Surrogate-model predictions

Task: estimate the surrogate HSE06 result for Na at an interstitial site with the Nb-on-Hf substitution as its nearest neighbour in baddeleyite-type HfO2.
Answer: binding energy when E_F lies at the conduction band's bottom 0.23 eV